formula  space group  theory  predicted bandgap [eV]
Tl2CdSnTe4  P21  ML-HSE06  1.03
AsGe2IrO6  P21/c  ML-HSE06  2.61
RbLi2(NH2)3  #63  ML-HSE06  3.62
Ca2SnGeTe4  P2  ML-HSE06  1.24
Pb6O4(BO3)(AsO3)  #59  ML-HSE06  3.36
Sc3Ga5O8I4Br4  #35  ML-HSE06  3.36
Sr2CaAlF9  #1  ML-HSE06  9.19
calcium thiogallate  #91  ML-HSE06  2.35
K2Ba3Ca2H12  #166  ML-DD-RSH-CAM with spin-orbit coupling  4.17
ordered In2.5Al0.5O2  #12  ML-HSE06  0.00
ordered CdGeSb0.5As1.5  #5  ML-HSE06  0.36
Pb2Mn2O5  Cmmm  ML-HSE06  0.80
Rb2AlHCl4  #123  ML-HSE06  5.15
Cs2Ag2SiSe4  #72  ML-G0W0 with spin-orbit coupling  3.19
Cs2HfCl4F2  #12  ML-HSE06  5.82
Rb2Ge2O3Te2  #215  ML-HSE06  2.72